Cr1 F7 Li2 Ni1 [P-1], (010) face / ML-r2SCAN+U / surface formation energy 0.63 J/m2
N4 Sc3 Ti2 [C2/m], (001) face / ML-r²SCAN / surface formation energy 2.16 J/m2